Approximate values: calculated results with some random noise added.

The approximate r2SCAN+rVV10 with HSE06 band edges data give the electron barrier from the lower sheet into the upper for a vertical WSeS/MoTe2 heterostructure of monolayers as about 0.1 eV.
The approximate r2SCAN with hybrid band edges number for the electron barrier of the a-TaYO4–SiGe3 interface (remark: a learned potential made the glass; this method failed its lab check) is 1.2 eV.
Within the approximate HSE06 hybrid DFT approximation, the energy relative to the main interface site (in place of Ga, in the second atomic layer of GaSb) for Zn_Ga at the InAs/GaSb(001) interface (1.33×10¹⁴ per cm²) takes the value about -0.06 eV.
The approximate r2SCAN (VASP, relaxed, spin orbit: False) number for the shift of the electron barrier of Sb substituting for Ge in plane 4 (site 1, 4 Ge neighbors) at the a-Ti0.50Ge0.50/Ge interface, sample 1 is about -0.7 eV.
With approximate r2SCAN meta-GGA, the valence band offset (In0.5Al0.5As less In0.5Ga0.5As) for the interface of In0.5Al0.5As on In0.5Ga0.5As(001) is -0.40 eV.
The short answer is that the approximate r2SCAN meta-GGA segregation energy per defect for the Co Σ5(310) GB with B inserted into cavity 1 is -1.8 eV.
With exchange and correlation described by approximate HSE06 hybrid DFT, the metastable transition level below conduction band (0/-1) for a N–Be defect pair (N_O–Be_Ga) in β-Ga2O3 is about 2.33 eV.
For the segregation energy (from the interior of GaN) of a substitutional B impurity (Ga or In site) at the In0.25Ga0.75N/GaN(0001) interface (2.85×10¹⁴ per cm²), approximate r2SCAN meta-GGA yields about -0.65 eV.
